# Approximate values from a learned model for known or invented materials (not calculations)

BaTe3O9 in P21 by ML-r²SCAN => electronic permittivity 4.11
Mo (110)/CoCr2O4 (110), lattice match 2 by ML-r2SCAN+rVV10 with HSE06 band edges (remark: this method failed a lab check) => electron barrier 1.71 eV
Mg2Al2O5 in #10, Al-on-Mg antisite defect by ML-HSE06 (remark: further charges may be stable) => transition level above valence band (+1/0) 6.00 eV
LuNpPO in Pmc21, (012) surface by ML-r²SCAN => work function 3.15 eV
Im-3m Mo(110) on P63mc CdS(10-10) by ML-r2SCAN+rVV10 with HSE06 band edges (remark: this method failed a lab check) => electron barrier 0.14 eV
CdNb2O6 in #12, O self-interstitial, at the chemical potential limit most favorable to the defect by ML-r2SCAN with HSE06 band edges (remark: further charges may be stable) => formation energy with Fermi level in mid gap 2.20 eV
MnAs2Te4 in #12 by ML-r²SCAN (remark: without LO-TO splitting) => top optical phonon 208 cm-1
Y2GeS4(102) slab in #62, from the bulk band edges by ML-HSE06 => ionization energy 6.08 eV
ScTi5ReHf7 in #166 by ML-PBEsol => bulk modulus 111 GPa
BaPdS in #63 by ML-HSE06 => electronic permittivity 6.73
Ag16In15SbTe16S16(310) slab in #5 by ML-r²SCAN => surface energy 0.32 J/m2
TiZr2N3 in I4/mmm, (102) surface by ML-r²SCAN => surface energy 1.76 J/m2